Output of a DFT surrogate for possibly hypothetical materials (not calculations).

According to ML-r2SCAN, MgZn9CdSn7S18 [R3m] has a G of 22 GPa.